Surrogate-model predictions for known or invented materials.

orthorhombic Sc3CuZn [Cmcm, no. 63]; ML-DFT (r2SCAN); shear modulus: 43.3 GPa
TiSi(110) (Pnma)/PbSe(100) (Fm-3m); ML-r2SCAN+rVV10 with HSE06 band edges (remark: this method failed a lab check); electron barrier: -0.24 eV
Sr3In2Sn3 [Cmcm]; ML-hybrid DFT (HSE06); predicted band gap: 0.00 eV
cubic Mn7Ir(111) surface [Fm-3m, no. 225]; ML-DFT (r2SCAN); surface energy: 1.81 J/m2
monoclinic TaON (tantalum oxynitride) [C2/m, no. 12]; ML-DFT (r2SCAN); hole mass: 2.19 m_e
Sr5CaS6 [C2/m]; ML-r2SCAN and r2SCAN+rVV10; electronic permittivity: 4.37
tetragonal TiAl2Si(100) surface [I-4m2, no. 119]; ML-DFT (r2SCAN); work function: 4.28 eV
monoclinic BaCaAl6Ni2Pt2(11-3) surface [C2/m, no. 12]; an ML model of the study of adsorption in HSE06 (starting from r2SCAN's structures); adsorption energy of H by HSE06: -0.62 eV
cubic K3BiTe3 [P213, no. 198], temperature: 300; ML-r2SCAN+rVV10; mean lattice thermal conductivity with one isotope of each element at 300 K by the Boltzmann equation in r2SCAN: 0.34 W/(m K)
Cd3(TaO4)2 [P21/c], (011) surface; ML-DFT (r2SCAN); ionization energy: 6.73 eV
monoclinic K2Mn3F8(100) surface [C2/m, no. 12]; ML-r2SCAN+U; surface energy: 0.28 J/m2
orthorhombic NbNiB3 [Cmcm, no. 63]; ML-DFT (r2SCAN); predicted band gap: 0.00 eV
Na2Cr2Ge4PbSe4O6 [P-1]; ML-DFT (r2SCAN); hole mass: 2.99 m_e
triclinic Ca3Ag2Si4O14 [P1, no. 1]; ML-DFT (r2SCAN); predicted band gap: 0.85 eV
ScGe2(010) (Cmcm)/BP(110) (F-43m) interface; ML-r2SCAN+rVV10 (remark: this method failed a lab check); work of separation: 2.11 J/m²
KEuO2 [P63/mmc]; ML-DFT (r2SCAN); hole mass: 3.3 m_e